Predictions of a model fitted to DFT for materials that may not exist (not simulated directly)

[ML-r2SCAN+rVV10 with HSE06 band edges] 1L-WS2/Os (10-10) interface (remark: this method failed a lab check): n-type Schottky barrier height = 0.86 eV
[ML-r2SCAN+rVV10 with HSE06 band edges] monolayer Bi2Se3 on Al(110) (remark: this method failed a lab check): n-type Schottky barrier height = -0.85 eV
[ML-r2SCAN+rVV10 with HSE06 band edges] 1L-MoSe2/NbN (100) interface (remark: this method failed a lab check): n-type Schottky barrier height = 0.33 eV
[ML-r2SCAN+rVV10 with HSE06 band edges] 1L-phosphorene/Pd (111) interface (remark: this method failed a lab check): n-type Schottky barrier height = 0.50 eV
[ML-r2SCAN+rVV10 with HSE06 band edges] 1L-HfSe2/TaN (110) interface (remark: this method failed a lab check): n-type Schottky barrier height = 0.14 eV
[ML-r2SCAN+rVV10 with HSE06 band edges] 1L-InSe/graphite interface (remark: this method failed a lab check): n-type Schottky barrier height = 0.45 eV
[ML-r2SCAN+rVV10 with HSE06 band edges] 1L-Bi2Se3/Nb2CS2 interface (remark: this method failed a lab check): n-type Schottky barrier height = 0.17 eV
[ML-r2SCAN+rVV10 with HSE06 band edges] monolayer PtSe2 on Ag(111) (remark: this method failed a lab check): n-type Schottky barrier height = 0.73 eV